formula, space group, method, result
triclinic AuB7Ga24N32, "P1, triclinic", ML-r2SCAN, estimated bandgap energy 0.42 eV
triclinic O5Ta2, "P-1, triclinic", ML-r2SCAN, electronic dielectric constant 4.94